Machine-learning estimates, not calculations

## zinc blende SiGe, Cu_i-Na_i, ordered alloy phase
ML-estimated hybrid DFT (HSE06) results
E_bind (energy released on pairing) for Cu_i[+1] + Na_i[+1] → (Cu_i-Na_i)[+2]: -0.1 eV

## low quartz (SiO2), Sr_Si-Fe_i
estimated hybrid DFT (HSE06) results
E_bind (energy released on pairing) for Sr_Si[0] + Fe_i[+2] → (Sr_Si-Fe_i)[+2]: 2.29 eV